In3SiCN3 (Pmn21) was studied in ML-r2SCAN+rVV10, where its CBM effective mass equals 0.161 mₑ. Within ML-r²SCAN, the (001) surface of NaInSnO4 (P4122) is found to have an ionization potential of 5.82 eV.